Estimated by a model fitted to DFT

compound & method & ideal work of separation [J/m²] \\
\hline
film of Fm-3m Ir2P(110) on Fm-3m NiSi2(111) & ML-predicted r2SCAN+rVV10 & 3 \\
P3121 IrGe4(0001) on Pmmn Ag3Sn(100) & ML-predicted r2SCAN+rVV10 & 1.9 \\